Machine-learning estimates for possibly hypothetical materials.

- Fm-3m CsF(100) on I4/mmm Th2N2Te(101), fit 2: ML-r²SCAN+rVV10 with HSE06 band edges band offset VBM(film) − VBM(substrate) -5.09 eV
- non-crystalline Si0.77B0.23O0.809N0.717: ML-DFT (r2SCAN) (remark: a learned potential made the glass) ε(0) 5.46
- Tl2ZrSnS4 in No. 15: ML-r²SCAN and r²SCAN+rVV10 static dielectric constant 48.2
- K2Mg3SiP4 in No. 72, K-site vacancy (V_K): ML-hybrid DFT (HSE06) (remark: further charges may be stable) (+/0) thermodynamic transition level above the valence band edge 0.03 eV
- MgCO3 (10−14) (calcite structure)/Rh (111) interface: ML-r²SCAN+rVV10 (remark: this method failed a lab check) ideal work of separation (W_sep) 0.66 J m⁻²
- Ca2GaGe in No. 11: ML-DFT (r2SCAN) estimated band gap 0.00 eV
- Sr3InRhO6 in No. 167, N on the O site (N_O): ML-DD-RSH-CAM (remark: further charges may be stable) (+/0) thermodynamic transition level above the valence band edge 0.99 eV
- hexagonal Hf3Al3C5 (0001) on top of cubic VFeSb (100): ML-r²SCAN+rVV10 (remark: this method failed a lab check) separation work 2.83 J m⁻²
- Ni6Ga2B in No. 225: ML-DFT (r2SCAN) ω_p 3.56 eV
- U3Al2Si2(011) in No. 71: ML-DFT (r2SCAN) surface energy σ 1.41 J m⁻²
- RhOCl in No. 62, F on the O site (F_O): ML-r²SCAN+rVV10 with HSE06 band edges (remark: further charges may be stable) (0/−) thermodynamic transition level above the valence band edge 2.04 eV
- RbCd2AgSn(111) in No. 139: ML-r²SCAN+rVV10 surface energy σ 0.54 J m⁻²
- non-crystalline Sr53S47 (at.%): ML-hybrid DFT (HSE06) (remark: a learned potential made the glass) estimated energy gap excluding band tails 3.19 eV
- Hf2TiNi6S8O4 in P4/mmm: ML-DFT (r2SCAN) direction-averaged coefficient of linear thermal expansion (CLTE) at 300 K 8.0 ×10⁻⁶ K⁻¹
- SrSc2TiS6 in P-31m: ML-r²SCAN and HSE06 static dielectric constant 25.7
- Hg9(AsO4)4 in No. 161: ML-r²SCAN+U ΔE_f -0.93 eV per atom